# Predictions of a model fitted to DFT for materials that may not exist (not first-principles results)

Task: estimate the ML-r²SCAN result for MoMnSb (F-43m).
Answer: interband ε2 at 1 eV 26.3

Q: What does ML-r²SCAN give for YHf15Ta7Bi7P2 (P4/mmm)?
A: The interband ε2 at 1 eV is 28.9.

Task: estimate the ML-r²SCAN result for SrMgIn2 (Pnma).
Answer: interband ε2 at 1 eV 32.4

Task: estimate the ML-r²SCAN result for CaIn9Zn2 (I41/amd).
Answer: interband ε2 at 1 eV 86

Q: What does ML-r²SCAN give for Sc6BeZn (P-3m1)?
A: The interband ε2 at 1 eV is 30.7.

Q: What does ML-r²SCAN give for SrMg4 (I4/mmm)?
A: The interband ε2 at 1 eV is 33.4.

Task: estimate the ML-r²SCAN result for Ba2Ag5Al5 (Cmmm).
Answer: interband ε2 at 1 eV 26.5

Task: estimate the ML-r²SCAN result for Nd9Hf5Al2N12 (Cmmm).
Answer: interband ε2 at 1 eV 22.9

Task: estimate the ML-r²SCAN result for Sr3Zr2Al11Mo6 (Pmm2).
Answer: interband ε2 at 1 eV 31.6

Task: estimate the ML-r²SCAN result for Sc3Ni4P3Se (Immm).
Answer: interband ε2 at 1 eV 21.2

Q: What does ML-r²SCAN give for BaSrGa (P6_3/mmc)?
A: The interband ε2 at 1 eV is 19.1.

Q: What does ML-r²SCAN give for TaTiGe (P-62m)?
A: The interband ε2 at 1 eV is 33.3.

Q: What does ML-r²SCAN give for LaAg5Se4 (Immm)?
A: The interband ε2 at 1 eV is 2.66.

Task: estimate the ML-r²SCAN result for MgRuB (P4/nmm).
Answer: interband ε2 at 1 eV 7.0

Q: What does ML-r²SCAN give for La2IrSn4 (Amm2)?
A: The interband ε2 at 1 eV is 21.8.

Q: What does ML-r²SCAN give for Hf2PO (P63/mmc)?
A: The interband ε2 at 1 eV is 25.5.